Estimated by a model fitted to DFT

[estimated r2SCAN] bulk 2H-MoS2, diffusion of interstitial Be, q = 0: migration barrier = 1.01 eV
[ML-estimated HSE06] ZrSiO4 (space group I41/amd), C migration by the interstitial mechanism, zircon-type, charge +4: migration barrier = 1.85 eV